Estimates for ideal, clean interfaces

{"compound": "P4/nmm zirconium silicon sulfide (001) with a P4_2/mnm iridium oxide (101) overlayer", "method": "estimated r²SCAN+rVV10", "work of separation [J/m²]": 1.18}